Surrogate-model predictions

Formula  Theory  Remark  Result
Na$_2$O (111) with an AlAs (111)A overlayer  surrogate r²SCAN+rVV10  -  ideal work of separation (W$_{sep}$) 1.55 J m-2
Pm-3m ScAl3(100) on P-3m1 PdTe2(0001)  surrogate r²SCAN+rVV10  -  ideal work of separation (W$_{sep}$) 1.55 J m-2
FeP$_2$ (001) with a Mg (10$\bar{1}$1) overlayer  surrogate r²SCAN+rVV10  this method failed a lab check: work of separation  ideal work of separation (W$_{sep}$) 2.27 J m-2
Pd-terminated PdCoO$_2$ (0001) (delafossite type) with an Al$_3$Sc (111) overlayer  surrogate r²SCAN+rVV10  this method has passed no lab check, and failed one on pairs that react  separation work 5.17 J m-2
WO$_3$ (001) with a TiTc (111) overlayer  surrogate r²SCAN+rVV10  this method failed a lab check: work of separation  ideal work of separation (W$_{sep}$) 3.03 J m-2
Al (100) with a tetragonal MoO$_2$ (101) overlayer  surrogate r²SCAN+rVV10  -  ideal work of separation (W$_{sep}$) 2.3 J m-2
NdGa$_2$ (0001) with a Ti$_5$Si$_3$ (0001) overlayer  surrogate r²SCAN+rVV10  -  ideal work of separation (W$_{sep}$) 3.3 J m-2
Ar (111) with a PtF$_4$ (110) overlayer  surrogate r²SCAN+rVV10  -  ideal work of separation (W$_{sep}$) 0.13 J m-2